ML-r2SCAN+rVV10 gives a film of Be(0001) on C49-structured TiSi2(010) (remark: this method failed a lab check) a work of separation of 2.64 J/m². ML-r2SCAN with HSE06 band edges gives IrGa on InAs(001) (remark: this method failed a lab check) an electron barrier of -0.38 eV. ML-r2SCAN meta-GGA gives the hexagonal YRu2Zn3 (20-21) surface (P6/mmm, hexagonal) a surface energy of 1.55 J/m². ML-r2SCAN+rVV10 gives cubic Ce3N4 (Fd-3m, cubic) a formation energy of -1.61 eV per atom. ML-GGA-PBEsol predicts that cubic Ho4PtCd (F-43m, cubic) has a shear modulus of 29.2 GPa. ML-HSE06+SOC predicts that In0.1875Ga0.8125As0.1875Sb0.8125/In0.4375Ga0.5625As0.0625P0.4375Sb0.5 on InP(001) (remark: this method failed a lab check) has a hole barrier from the first layer into the second of 0.42 eV. ML-HSE06 hybrid DFT predicts that amorphous Ta0.91Y0.09O1.84N0.38 (remark: a learned potential made the glass) has an estimated gap with tail states of 3.64 eV. ML-HSE06 hybrid DFT predicts that amorphous Si0.53Sc0.47O0.88N0.59 (remark: a learned potential made the glass) has an estimated gap with tail states of 4.08 eV.